Compound & Symmetry & Case & Theory & Result \\
\hline
GeSn (Sn content 12.5%)/InAlAs (In content 37.5%) on a (001) GaAs substrate & - & - & ML-HSE06 with spin–orbit coupling & estimated band gap E$_g$ of Ge$_{0.875}$Sn$_{0.125}$ 0.330 eV \\
AgCuAl$_2$Se$_4$ & #82 & T = 300 K & ML-r2SCAN & median mean free path (MFP) of heat-conducting phonons 51 nm \\
YPd$_4$Ge$_3$ & #139 & - & ML-r2SCAN & average imaginary part of the interband relative permittivity (800–2500 nm) 36.1 \\
VBN2 & P42/mcm & - & ML-r2SCAN & ρλ 24.1 ×10⁻¹⁶ Ω m² \\